Estimated by a model fitted to DFT

SiC in F-43m, I_C bound to a nearest-neighbour C vacancy in charge state -1, 3C
functional: ML-estimated r2SCAN
energy barrier for diffusion (excluding formation): 5.03 eV

hexagonal La2O3, Ta_int^+2
functional: surrogate HSE06
hopping barrier for long-range diffusion: 1.75 eV

ZnO in P63mc, interstitial Sc diffusion, wurtzite, charge +3
functional: surrogate r2SCAN
rate-limiting migration barrier: 1.1 eV

ZrO2, W(i) in the +4 charge state, monoclinic
functional: ML-estimated r2SCAN
long-range migration barrier: 2.48 eV

Al2O3 in R-3c, Se on the O site paired with a O vacancy, q = 0, corundum
functional: surrogate r2SCAN
migration enthalpy: 4.91 eV

Si in Fd-3m, Re migration by the interstitial mechanism, diamond-cubic, charge +2
functional: ML-estimated r2SCAN
migration energy: 1.57 eV

GeO2, Fe interstitial in charge state 0, α-quartz
functional: estimated HSE06
migration barrier: 0.51 eV

AlAs in F-43m, interstitial Ga diffusion, zinc-blende, charge +3
functional: ML-estimated HSE06
long-range migration barrier: 1.21 eV